Task: estimate the ML-r2SCAN+U result for Ag<sub>2</sub>MoO<sub>4</sub> (Fd-3m) (temp. 300 K).
Answer: phonon thermal conductivity of the isotopically pure crystal 0.9 W/mK

Q: What does ML-DFT (r2SCAN) give for K<sub>2</sub>Ti<sub>2</sub>Cr<sub>2</sub>NiAg<sub>2</sub>S<sub>10</sub> (P2<sub>1</sub>2<sub>1</sub>2<sub>1</sub>) (temp. 300 K)?
A: The phonon thermal conductivity of the isotopically pure crystal is 0.8 W/mK.